Approximate values: calculated results with some random noise added.

Approximate DFT-r2SCAN puts the grain boundary segregation free energy for Tl-doped Cu at 650 K at -0.63 eV.
With exchange and correlation described by approximate r2SCAN+rVV10 with HSE06 band edges, the CBO (top layer relative to the bottom layer) for 1L-Mo0.5W0.5Te2/1L-PtSeS is about 0.6 eV.
The table lists the approximate r2SCAN+rVV10 with HSE06 band edges electron barrier height for tetragonal TiAl(110) on orthorhombic CaZrO3(010) (remark: this method failed a lab check: a barrier's change between two metals on one substrate) as about 1.70 eV.
In this work, the metastable E_CBM - E(0/−) for the Y_La–H_i complex in hexagonal La2O3 at the approximate DFT-HSE06 level is 3.5 eV.
